Estimates for ideal, clean interfaces

| Compound | Theory | Remark | Work of separation per unit area [J m-2] |
|---|---|---|---|
| F-43m CdTe(100) on Pnnm RuSb2(110) | ML-r²SCAN+rVV10 | - | 0.52 |
| film of P6_3/mcm Ta5N6 (10-10) on Fd-3m YRh2 (100) | ML-r²SCAN+rVV10 | - | 3.98 |
| film of Pm-3m FeNi3 (100) on Fm-3m HgPo (100) | ML-r²SCAN+rVV10 | - | 2.46 |
| Im-3m Ta(110) on P42/nmc Nb4O5(101) | ML-r²SCAN+rVV10 | - | 3.16 |
| film of Im-3m Nb (110) on P4_12_12 SiO2 (101) | ML-r²SCAN+rVV10 | this method failed a lab check: work of separation | 2.72 |
| film of Fd-3m ZrMo2 (110) on F-43m BP (110) | ML-r²SCAN+rVV10 | this method failed a lab check: work of separation | 3.91 |
| film of R-3m Sr2NI (0001) on R-3m NaInS2 (10-11) | ML-r²SCAN+rVV10 | - | 0.26 |
| P63/mmc K3As(10-10) on Pbcn CaNb2O6(100) | ML-r²SCAN+rVV10 | - | 1.1 |
| film of Pmmn CuTe (001) on P4/mmm NbIr (110) | ML-r²SCAN+rVV10 | - | 1.94 |
| P-6m2 TaN(10-10) on P6/mmm BaAg5(10-10) | ML-r²SCAN+rVV10 | - | 1.71 |
| P-3m1 CaMg2N2(0001) on P42/nmc HfO2(101) | ML-r²SCAN+rVV10 | - | 1.84 |
| film of I4/mmm SrGa4 (112) on R-3m HgIn (11-20) | ML-r²SCAN+rVV10 | - | 1.21 |